These calculated values have been blurred a little, so none is exact

hexagonal boron nitride, vacancy–Mg defect pair (V(N)–Mg(B))
functional: approximate HSE06
remark: at or just beyond a band edge in HSE06
(2+/1+) CTL above the VBM: -0.39 eV

beta-gallium oxide (C2/m), N–Al defect pair (N(O)–Al(Ga))
functional: approximate HSE06
remark: Al_Ga–N_O(+3) has rearranged away from the named sites
(3+/1+) CTL above the VBM: 1.25 eV

wurtzite GaN (P63mc), Mn on Ga's site next to interstitial F
functional: approximate HSE06
remark: Mn_Ga–F_i can rearrange into a lower defect
(0/1-) CTL above the VBM: 1.97 eV

germanium, Al–Al defect pair (Al(Ge)–Al(Ge))
functional: approximate HSE06
remark: Al_Ge–Al_Ge(0) may not be converged
(0/1-) CTL above the VBM: -0.04 eV

ordered Hf₀.₅Zr₀.₅O₂ (Pc), Mg–La defect pair (Mg(Hf)–La(Hf)), ordered arrangement of the alloy atoms
functional: approximate HSE06
remark: the host may rearrange around La_Hf–Mg_Hf(+1)
(1+/0) CTL above the VBM: 0.55 eV

monoclinic hafnium oxide, S–Lu defect pair (S(O)–Lu(Hf))
functional: approximate HSE06
remark: the host may rearrange around Lu_Hf–S_O(+5); Lu_Hf–S_O(+5) may not be converged; a level of Lu_Hf–S_O may be missing
(5+/3+) CTL above the VBM: 0.8 eV

monoclinic ZrO2 (P21/c), vacancy of O next to a vacancy of Zr
functional: approximate HSE06
remark: the host may rearrange around v_O–v_Zr(+1); the host may rearrange around v_O–v_Zr(0)
(1+/0) CTL above the VBM: 1.57 eV

cubic Y2O3 (Ia-3), N on O's site next to a vacancy of O
functional: approximate HSE06
remark: N_O–v_O(+6) has rearranged away from the named sites; N_O–v_O(+6) may not be converged; N_O–v_O(+5) may not be converged
(6+/5+) CTL above the VBM: -0.28 eV

quartz (silica) (P3₂21), P–As defect pair (P(Si)–As(Si))
functional: approximate HSE06
remark: the host may rearrange around As_Si–P_Si(0); the host may rearrange around As_Si–P_Si(-2)
(0/2-) CTL above the VBM: 6.77 eV

corundum (alumina), H–Ca defect pair (Hᵢ–Ca(Al))
functional: approximate HSE06
(2+/1+) CTL above the VBM: 0.09 eV

4H-silicon carbide (P6₃mc), C–As defect pair (Cᵢ–As(Si))
functional: approximate HSE06
(1+/0) CTL above the VBM: 1.52 eV